Estimates from a network trained on simulations for known or invented materials (not simulated directly).

Calculations on CuCd(SO3)2 (P-1) (at 300 K) with ML-r²SCAN yield a k<sub>L</sub> (no isotope scattering) of 2.21 W/(m K).
With ML-r²SCAN+rVV10 with HSE06 band edges, we obtain for trigonal La<sub>2</sub>O<sub>3</sub>(0001) covered by Cd<sub>2</sub>GeAs<sub>4</sub>(100) a valence-band edge of Cd<sub>2</sub>GeAs<sub>4</sub> above that of La<sub>2</sub>O<sub>3</sub> of 2.21 eV.
Calculations on the (001) surface of Rb2YUTe4 (P2/m) (from the bulk band edges) with ML-r²SCAN yield an ionization energy of 1.72 eV.
With ML-r²SCAN, we obtain for AgCu<sub>3</sub>V<sub>8</sub>S<sub>16</sub> (P2/m) a shear modulus of 34.1 GPa.
With ML-r²SCAN, we obtain for a-Si<sub>0.76</sub>Ta<sub>0.24</sub>O<sub>1.85</sub>N<sub>0.18</sub> (remark: a learned potential made the glass) a formation energy per atom (ΔE<sub>f</sub>) of -2.70 eV atom⁻¹.
Calculations on MnNbYb (Imma) with ML-r²SCAN yield a Drude plasma energy ħΩ_p of 2.41 eV.
Calculations on SrRh2Al5 (Immm) with ML-r²SCAN yield a Drude plasma energy ħΩ_p of 4.78 eV.
Calculations on the (010) surface of LiMgAlS3 (Cc) (from the bulk band edges) with ML-r²SCAN yield an ionization energy of 6.72 eV.